| crystal | symmetry | system | functional | DFT-RPBE adsorption energy E_ads of H [eV] |
|---|---|---|---|---|
| Y9Zr2TiIn3N13 | I-42m | (110) surface | ML-RPBE | -0.50 |